ZnBiSbO6 in P-31c was studied in ML-DFT (r2SCAN) (remark: without LO-TO splitting), where its highest zone-center phonon equals 646 cm⁻¹.
HfZrF8 in P2_1/m was studied in ML-r2SCAN+rVV10 (remark: without LO-TO splitting), where its highest zone-center phonon equals 678 cm⁻¹.
ZnGaClC in P2 was studied in ML-DFT (r2SCAN) (remark: without LO-TO splitting), where its highest zone-center phonon equals 853 cm⁻¹.
Within ML-DFT (r2SCAN), LaSbO4 (lanthanum orthoantimonate) in P2_1/c (remark: without LO-TO splitting) is found to have a highest zone-center phonon of 750 cm⁻¹.
LaCaW2O8 in P-1 was studied in ML-hybrid DFT (HSE06) (remark: without LO-TO splitting), where its highest zone-center phonon equals 913 cm⁻¹.
Within ML-r2SCAN+U+rVV10, KPuBr6 in Imm2 (remark: without LO-TO splitting) is found to have a highest zone-center phonon of 226 cm⁻¹.
Cs3TbF6 in Fm-3m was studied in ML-DFT (r2SCAN) (remark: without LO-TO splitting), where its highest zone-center phonon equals 476 cm⁻¹.
Fr3CsV8O18 in P4_2/m was studied in ML-r2SCAN+U (remark: without LO-TO splitting), where its highest zone-center phonon equals 1036 cm⁻¹.
Hg2CdZnS4 in I-42m was studied in ML-DFT (r2SCAN) (remark: without LO-TO splitting), where its highest zone-center phonon equals 299 cm⁻¹.
PdIn6Ga2O8 in Fm-3m was studied in ML-DFT (r2SCAN) (remark: without LO-TO splitting), where its highest zone-center phonon equals 622 cm⁻¹.
Within ML-hybrid DFT (HSE06), LiDyW2O8 (lithium dysprosium tungstate) in P2/c (remark: without LO-TO splitting) is found to have a highest zone-center phonon of 947 cm⁻¹.
Cu2CdO4 in Fddd was studied in ML-DFT (r2SCAN) (remark: without LO-TO splitting), where its highest zone-center phonon equals 680 cm⁻¹.
Na5CuO2Se in P4/mmm was studied in ML-DFT (r2SCAN) (remark: without LO-TO splitting), where its highest zone-center phonon equals 682 cm⁻¹.
Within ML-DFT (r2SCAN), Cs2TlBi3W6O24 in P2_1 (remark: without LO-TO splitting) is found to have a highest zone-center phonon of 980 cm⁻¹.
Within ML-DFT (r2SCAN), K2W3O10 in C2/c (remark: without LO-TO splitting) is found to have a highest zone-center phonon of 978 cm⁻¹.
BaMnGa2TeO9 in P-1 was studied in ML-r2SCAN+U (remark: without LO-TO splitting), where its highest zone-center phonon equals 780 cm⁻¹.
Within ML-hybrid DFT (HSE06), SnGeGa8O12F6 in P2/m (remark: without LO-TO splitting) is found to have a highest zone-center phonon of 820 cm⁻¹.
Ca3MgTi2O8 in P2_1/c was studied in ML-DFT (r2SCAN) (remark: without LO-TO splitting), where its highest zone-center phonon equals 832 cm⁻¹.
Co2Si2O7 in C2/m was studied in ML-hybrid DFT (HSE06) (remark: without LO-TO splitting), where its highest zone-center phonon equals 1158 cm⁻¹.
Within ML-hybrid DFT (HSE06), Ca14YBi3S20 in P-1 (remark: without LO-TO splitting) is found to have a highest zone-center phonon of 313 cm⁻¹.
Within ML-r2SCAN+rVV10, BaCa3S4 in P4/mmm (remark: without LO-TO splitting) is found to have a highest zone-center phonon of 299 cm⁻¹.
Within ML-DFT (r2SCAN), K2Pt2In in C2/c (remark: without LO-TO splitting) is found to have a highest zone-center phonon of 190 cm⁻¹.
Li8MnFe3F16 in C2/c was studied in ML-r2SCAN+U (remark: without LO-TO splitting), where its highest zone-center phonon equals 539 cm⁻¹.
Zn2InTeO6 in C2/c was studied in ML-DFT (r2SCAN) (remark: without LO-TO splitting), where its highest zone-center phonon equals 667 cm⁻¹.